Machine-learning estimates, not calculations

surrogate HSE06 predicts that C on O's site next to interstitial vanadium (V, which isn't a vacancy) in HfO2 (Pca21) (remark: shallow levels aren't counted) has a transition level (4-/5-) above Ev of 6.06 eV.